Estimated by a model fitted to DFT

{"compound": "cubic Sc3InN(100)/orthorhombic Cu2ZnSiS4(110) stack", "method": "ML-predicted r²SCAN+rVV10", "remark": "this method failed a lab check: work of separation", "work of separation [J/m²]": 1.24}
{"compound": "rhombohedral Ni3Se2(10-11)/cubic PdCu3(100) stack", "method": "ML-predicted r²SCAN+rVV10", "work of separation [J/m²]": 1.96}
{"compound": "P63/mmc CuScO2(11-20) on Fm-3m NaCl(100)", "method": "ML-predicted r²SCAN+rVV10", "work of separation [J/m²]": 0.68}
{"compound": "hexagonal Ta2GaC(0001)/cubic Ta(111) stack", "method": "ML-predicted r²SCAN+rVV10", "work of separation [J/m²]": 4.54}
{"compound": "orthorhombic MoO3(100)/monoclinic Cu2GeSe3(010) stack", "method": "ML-predicted r²SCAN+rVV10", "work of separation [J/m²]": 0.33}
{"compound": "CoAl(110) on ZrO2(101) (tetragonal zirconia structure)", "method": "ML-predicted r²SCAN+rVV10", "remark": "this method failed a lab check: a work of adhesion's change between two substrates", "work of separation [J/m²]": 1.3}
{"compound": "cubic C(111)/orthorhombic InBr(110) stack", "method": "ML-predicted r²SCAN+rVV10", "work of separation [J/m²]": 1.18}
{"compound": "cubic BaMoO3(100)/cubic Fe3Si(100) stack", "method": "ML-predicted r²SCAN+rVV10", "work of separation [J/m²]": 4.61}